tetragonal BiOBr(001) covered by rhombohedral CaCN$_2$(01$\bar{1}$2) was studied in ML-r2SCAN+rVV10 (remark: this method failed a lab check), where its separation work equals 0.24 J/m2.

Within ML-r2SCAN+rVV10, the (0001) surface of Ru2Rh3 (space group R-3m) is found to have an electron work function of 5.16 eV.